Output of a DFT surrogate for possibly hypothetical materials (not calculations)

| crystal | space group | theory | result |
|---|---|---|---|
| SrPd3O6 | Cmmm | ML-r2SCAN | transverse sound velocity 3.03 km s⁻¹ |
| ScMgIr2 | P-3m1 | ML-r2SCAN | lowest plasma frequency ω_p 6.14 eV |
| RbGdP4O12 | C2/c | ML-r2SCAN | longitudinal acoustic velocity 4.67 km s⁻¹ |
| Li5MgSbSe2 | Imm2 | ML-r2SCAN | birefringence 0.064 |
| Sc2Te2S | R-3m | ML-r2SCAN+rVV10 | cohesive energy (E_coh) 4.90 eV atom⁻¹ |
| Zr3C | P6322 | ML-r2SCAN | K/G 2.13 |
| BeCd2PoTe2 | C2/c | ML-r2SCAN+rVV10 shifted to the HSE06 gap | birefringence (λ = 589 nm) 0.27 |
| O10AlIn6 | P-31m | ML-r2SCAN | cohesive energy (E_coh) 4.68 eV atom⁻¹ |
| PdCu | I41/amd | ML-r2SCAN | net magnetic moment μ 0.000 μB per atom |
| Ba5Bi2O2 | P4/mmm | ML-r2SCAN + SOC | linear-in-k valence-band spin-splitting parameter 0.0000 eV Å |
| BaHfAu | P4/nmm | ML-r2SCAN | density of states at the Fermi level 0.94 per eV per atom |
| Mn6Bi2Ru12Rh3Pb | P3m1 | ML-r2SCAN | VLT (10 nm film) 13.8 % |